Read every value below as a machine-learned estimate of what the stated method would give, not as a calculation or measurement. Some random noise has been added.

What does ML-predicted HSE06 give for the interstitial binding energy (relative to the existing neutral cluster and a distant neutral interstitial, positive if bound) of silicon containing the Zr interstitial attached to a vacancy whose nearest neighbours include three Mg? 2.2 eV.
Question: For a single Se atom replacing Si next to an extra Cu atom between lattice sites in SiGe (F-43m), what is the neutral binding energy (referenced to the two isolated neutral defects, positive if pairing is favoured) in ML-predicted HSE06? Answer: about 0.39 eV.
If ML-predicted HSE06 is used for substitutional As on the N site directly beside the Si-on-N substitution in wurtzite GaN (remark: all defects neutral), the resulting binding energy is 1.22 eV.
For Cu(111) deposited over O at a dose of 1.3e15 cm^-2 on M′-fergusonite-type YTaO4(010) (remark: this method failed a lab check: a work of adhesion's change between two substrates), the relaxed separation energy per unit area at the ML-predicted r2SCAN+rVV10 level of theory is 0.5 J/m².
Note that the ML-predicted HSE06 capture energy (drop in energy on adding one neutral interstitial to the neutral cluster) for a single F interstitial added to a single BiV defect in Ge is about 1.4 eV.
For a system consisting of the nearest-neighbour pair of the Te-on-Ge substitution and a single Li interstitial in Ge, the ML-predicted HSE06 binding energy (separated minus paired, all defects neutral) is about 0.4 eV.
